Surrogate-model predictions

## 3C-SiC, Te-on-Si substitution as a nearest neighbour of C substituting for Si
ML-predicted HSE06 results
remark: shallow levels aren't counted
+2/+1 ionization level above the VBM: 2 eV

## beta-Ga2O3 (C2/m), Na_Ga-O_i complex
ML-estimated HSE06 results
remark: shallow levels aren't counted
CBM-referenced depth of ε(-1/-2): 1.57 eV

## zinc-blende GaAs, nearest-neighbor pair of a Mn atom at an interstitial site and substitutional Ta on the Ga sublattice
surrogate HSE06 results
binding energy (positive if they attract) (Ta_Ga(0) + Mn_i(0) → Ta_Ga–Mn_i(0)): 0.56 eV

## α-quartz SiO2 (P3221), P on the Si sublattice directly beside Cr at an interstitial site
ML-estimated HSE06 results
binding energy with pair and constituents neutral: 1.94 eV

## wurtzite BeO, N on O's site next to Se on O's site
ML-predicted HSE06 results
remark: shallow levels aren't counted
CBM-referenced depth of ε(+2/+1): 8.33 eV

## HfO2 (Pca21), nearest-neighbor pair of Y on the Hf site and Re at a Hf site
estimated HSE06 results
remark: shallow levels aren't counted
ε(-1/-2) referenced to the valence band edge: 4.78 eV

## wurtzite GaN, complex of Al substituting for Ga and Cl on the N site
ML-HSE06 results
pair binding energy for a Fermi level at the conduction band's bottom: 0.15 eV

## β-Si3N4, Sr_Si substitutional defect adjacent to Ti at a site normally held by Si
ML-HSE06 results
remark: shallow levels aren't counted
depth of the 0/-1 level below the CBM: 4.04 eV

## silicon, P_Si-C_i pair
surrogate HSE06 results
binding energy (positive if they attract) (between neutral defects): 0.99 eV

## hafnon, HfSiO4, nearest-neighbour pair of Ge on the Hf sublattice and the C-on-Si substitution
ML-estimated HSE06 results
binding energy for C_Si(0) + Ge_Hf(-2) → C_Si–Ge_Hf(-2): 0.72 eV

## θ-Al2O3, N-on-O substitution immediately neighbouring one Te atom in place of a host O atom
estimated HSE06 results
binding energy for N_O(+2) + Te_O(+3) → N_O–Te_O(+5): 0.71 eV

## cubic In2O3, Be on In's site next to O on In's site
surrogate HSE06 results
remark: shallow levels aren't counted
ε(+3/+2) − E_V: 0.46 eV